In5Zn5Ca4Si6 (P-4m2) by ML-DFT-r2SCAN → predicted band gap 0.00 eV